Machine-learning estimates, not calculations

Within ML-estimated HSE06, a defect pair of a vanadium interstitial and a substitutional zinc atom in Si-I is found to have a complex binding energy (Zn_{Si}[-1] + vanadium_{i}[+2] → (Zn_{Si}–vanadium_{i})[+1], positive means attraction) of 1.96 eV.
Within surrogate HSE06, the Cl_{i}–Te_{As} pair in zinc-blende GaAs (F-43m) is found to have a complex binding energy (Te_{As}[+1] + Cl_{i}[-1] → (Te_{As}–Cl_{i})[0], positive means attraction) of 0.51 eV.
Within ML-predicted HSE06, the Mn_{Ga}–Ge_{Ga} pair in monoclinic Ga2O3 (remark: shallow levels aren't counted) is found to have a (+1/0) thermodynamic transition level below the conduction band edge of 1.83 eV.
The Vac_{Zr}–Al_{Zr} pair in monoclinic ZrO2 was studied in ML-HSE06, where its complex binding energy (Al_{Zr}[0] + Vac_{Zr}[0] → (Al_{Zr}–Vac_{Zr})[0], positive means attraction) equals 1.09 eV.
The In_{Zr}–Ca_{Zr} pair in ZrSiO4 (I4_1/amd) was studied in surrogate HSE06, where its complex binding energy (EF at midgap, positive means attraction) equals -0.61 eV.
The N_{O}–C_{O} pair in wurtzite ZnO was studied in ML-HSE06, where its complex binding energy (C_{O}[+1] + N_{O}[0] → (C_{O}–N_{O})[+1], positive means attraction) equals 2.39 eV.
The Mo_{Ga}–Li_{Ga} pair in wurtzite GaN (P6_3mc) was studied in ML-predicted HSE06, where its complex binding energy (Li_{Ga}[-2] + Mo_{Ga}[+1] → (Li_{Ga}–Mo_{Ga})[-1], positive means attraction) equals 1.21 eV.
Within ML-predicted HSE06, the S_{O}–S_{O} pair in bixbyite In2O3 is found to have a complex binding energy (neutral defects, positive means attraction) of 0.21 eV.